- KPrPtSe4 in P21: ML-r²SCAN+rVV10 and r²SCAN strongest infrared line wavenumber 170 cm^-1
- Ag2HfSiO5 in Fmmm: ML-r²SCAN theoretical minimum κ_L 1.00 W/m-K
- Cu8As in I4/mmm: ML-r²SCAN reflectivity (450 nm) 55.5 %
- La2OF4 in P42/mnm: ML-r²SCAN θ_Debye 332 K